Machine-learning estimates for known or invented materials (not simulated directly).

TaSn6Te6Ir2 [#166] was studied in ML-r2SCAN+rVV10, where its shear modulus equals 34.6 GPa.

Within ML-r2SCAN+rVV10, La12AlO20 [#197] is found to have a shear modulus of 43.7 GPa.

Within ML-DFT (r2SCAN), Li2InOsIr4 [#25] is found to have a shear modulus of 99 GPa.

Within ML-DFT (r2SCAN), Ga15CuAl16 [Pc] is found to have a shear modulus of 27.2 GPa.

LaYAl6Co3H6Pd3 [#146] was studied in ML-DFT (r2SCAN), where its shear modulus equals 61 GPa.

Zr6In2ON [#139] was studied in ML-DFT (r2SCAN), where its shear modulus equals 49 GPa.

Within ML-DFT (r2SCAN), double perovskite Sr2InIrO6 is found to have a shear modulus of 61 GPa.

Within ML-DFT (r2SCAN), Fe3Ga4Al3 [Im-3m] is found to have a shear modulus of 56 GPa.